| Crystal | Symmetry | Theory | Result |
|---|---|---|---|
| WZrI$_{3}$Cl$_{3}$O | P2$_{1}$/c | ML-r2SCAN+rVV10 | effective mass of holes 2.8 m₀ |
| LaSF | P6$_{3}$/mmc | ML-r2SCAN | effective mass of holes 1.3 m₀ |
| AlCu$_{2}$HoSr$_{2}$O$_{7}$ | Ima2 | ML-r2SCAN | effective mass of holes 0.7 m₀ |
| Y2OsO5 | I4/m | ML-r2SCAN | effective mass of holes 4 m₀ |
| MoK$_{2}$Br$_{4}$F$_{2}$ | C2/m | ML-r2SCAN+U+rVV10 | effective mass of holes 3 m₀ |
| LiNd4AuO8 | #65 | ML-r2SCAN | effective mass of holes 2.6 m₀ |
| CrZn$_{2}$K$_{2}$S$_{4}$ | P1 | ML-r2SCAN | effective mass of holes 5 m₀ |
| Tl$_{2}$Se$_{3}$ | C2/c | ML-r2SCAN+rVV10 | effective mass of holes 0.6 m₀ |
| As$_{2}$S$_{3}$ | P2$_{1}$/c | ML-r2SCAN+rVV10 | effective mass of holes 1.3 m₀ |
| Ni$_{2}$B$_{2}$O$_{6}$H$_{2}$ | P2$_{1}$/c | ML-r2SCAN | effective mass of holes 6 m₀ |
| N$_{4}$H$_{16}$P$_{2}$O$_{7}$ | C2/c | ML-r2SCAN+rVV10 | effective mass of holes 18 m₀ |
| CdAsO$_{2}$Br | Pmn2$_{1}$ | ML-r2SCAN+rVV10, averaged at 300 K | ⟨m$_{h}$*⟩ 1.8 m₀ |
| C$_{13}$H$_{19}$SbO$_{3}$ | P-1 | ML-r2SCAN+rVV10 | effective mass of holes 8 m₀ |
| Pb$_{2}$NaLiF$_{6}$ | R-3 | ML-r2SCAN | effective mass of holes 4 m₀ |
| AlCsAs$_{2}$Se$_{7}$ | C2 | ML-r2SCAN+rVV10 | effective mass of holes 1.5 m₀ |
| GaSi$_{3}$O$_{3}$P | C2 | ML-r2SCAN | effective mass of holes 0.7 m₀ |